Estimated by a model fitted to DFT

crystal	symmetry	case	method	E_bind (Fermi level in the middle of the gap, energy released on pairing) [eV]
HfO2	Pca21	pair made of the vanadium interstitial and the vanadium interstitial	ML-estimated HSE06 hybrid DFT	0.04